Task: estimate the ML-r²SCAN result for the aluminum antimonide (001)/ScPt interface.
Answer: interface energy per unit area 0.43 J/m²

Task: estimate the ML-r²SCAN with HSE06's shift result for non-crystalline Ta0.67Nb0.25In0.08Ox (remark: a learned potential made the glass; this method failed a lab check).
Answer: estimated Tauc gap 4.39 eV

Task: estimate the ML-GGA-PBEsol result for hexagonal Hf3SnN2 [P63/mmc].
Answer: estimated energy band gap 0.00 eV

Task: estimate the ML-r²SCAN+rVV10 with HSE06 band edges result for a film of P4/mbm rubidium tetrafluoroaluminate (001) on Fm-3m lutetium nitride (100), lattice match 2.
Answer: valence band offset Ev(film) − Ev(substrate) -3.84 eV

Q: What does ML-r²SCAN give for the aluminum nitride (10-10)/lanthanum interface?
A: The interface energy per unit area is 1.00 J/m².

Task: estimate the ML-r²SCAN+rVV10 result for non-crystalline Si0.74Ca0.14Mg0.07B0.05Ox (remark: a learned potential made the glass).
Answer: elastic modulus (E) 65 GPa

Task: estimate the ML-r²SCAN+rVV10 result for Cs2TiSnS4 [Fddd] (at 300 K).
Answer: kL (no isotope scattering) 0.48 W/mK

Task: estimate the ML-r²SCAN+rVV10 with HSE06 band edges result for Li vacancy in Li2Ca2SiTe [Pmc21] (in the growth that favours it most) (remark: further charges may be stable).
Answer: formation energy (EF = Eg/2) 0.27 eV

Q: What does an ML model of the study of adsorption in HSE06+D4 (starting from r²SCAN's structures) give for tetragonal GaCu4SbSO10(431) surface [I4/m]?
A: The H2O adsorption energy (HSE06+D4) is -1.08 eV.

Q: What does ML-r²SCAN give for PtCr [Pnma]?
A: The average linear thermal expansion coefficient at room temperature is 10.7 10⁻⁶/K.

Task: estimate the ML-r²SCAN result for hexagonal AlHf2TaN4(10-12) surface [P63mc].
Answer: work function φ 3.55 eV

Q: What does ML-r²SCAN+D3 give for non-crystalline Te0.59Si0.22Se0.19 (remark: a learned potential made the glass)?
A: The formation energy is -0.06 eV per atom.

Task: estimate the ML-r²SCAN+rVV10 result for non-crystalline Nb0.37Y0.34W0.29Ox (remark: a learned potential made the glass).
Answer: density 5.29 g/cm3

Q: What does ML-r²SCAN give for orthorhombic Sn2IrPt5 [Pbam]?
A: The heat of formation is -0.33 eV per atom.

Q: What does ML-HSE give for SrYAgS3 [P21/m]?
A: The ion-clamped dielectric constant is 5.44.

Task: estimate the ML-r²SCAN result for tetragonal NaCuBeSnS4 [I-4].
Answer: r2SCAN-calculated ε_inf 6.10

Q: What does ML-HSE06+SOC give for the interface of indium arsenide with Ga0.125In0.875P on a (001) ZnSe substrate (remark: this method failed a lab check)?
A: The valence band offset Ev(first layer) − Ev(second layer) is 0.67 eV.

Task: estimate the ML-r²SCAN result for orthorhombic Gd3TiO5N [Cmc21].
Answer: heat of formation -3.31 eV per atom

Q: What does ML-r²SCAN+U give for monoclinic La4Ti5Ge4O22(001) surface [C2/m] (from the bulk band edges)?
A: The ionization potential (IP) is 4.89 eV.

Q: What does ML-r²SCAN give for tetragonal Ni5MgGa4 [P4/mmm]?
A: The shear modulus G is 52 GPa.

Q: What does ML-r²SCAN+rVV10 give for non-crystalline silicon boron aluminum lanthanum oxynitride (Si0.39B0.24Al0.23La0.14O1.297N0.266) (remark: a learned potential made the glass)?
A: The formation energy is -2.71 eV per atom.

Task: estimate the ML-r²SCAN result for the (21-1) surface of VSbO5 [P2/c].
Answer: γ_surf 0.69 J/m²

Q: What does ML-r²SCAN give for Hf20Ag2Ge5Pd3 [P4/mmm]?
A: The electrical resistivity at 300 K is 62 μΩ cm.

Q: What does ML-HSEsol give for triclinic Be8Cd7ZnTe4Se12 [P1]?
A: The heat of formation is -0.72 eV per atom.

Q: What does ML-r²SCAN with hybrid band edges give for amorphous Al0.6Ge0.4O1.7 on 3C-SiC (remark: a learned potential made the glass; this method failed a lab check)?
A: The CBO (insulator minus the semiconductor) is 1.41 eV.

Q: What does ML-r²SCAN give for rhombohedral LiDyO2(0001) surface [R-3m] (from the bulk band edges) (remark: 4f levels left out)?
A: The ionization potential (IP) is 4.48 eV.

Q: What does ML-HSE give for monoclinic Ca3Mn2FeSbO10 [C2/m]?
A: The ε(0) is 19.3.

Task: estimate the ML-r²SCAN+rVV10 result for hexagonal TaMoSe2S2 [P-6m2].
Answer: ħω_p 1.76 eV

Task: estimate the ML-r²SCAN result for monoclinic Y3Te2SbO12 [P2].
Answer: r2SCAN-calculated ε_inf 4.20

Task: estimate the ML-r²SCAN result for tetragonal Al2SiS [I-42d].
Answer: average LTC at room temperature excluding isotope scattering, from r2SCAN Boltzmann transport calculations 22.9 W/mK

Q: What does an ML model of the study of adsorption in HSE06+D4 (starting from r²SCAN+rVV10's structures) give for rhombohedral TiCl3(11-23) surface [R-3m]?
A: The CO adsorption energy (HSE06+D4) is -0.26 eV.

Task: estimate the ML-r²SCAN result for orthorhombic BaRuO3(010) surface [C2221].
Answer: work function φ 3.02 eV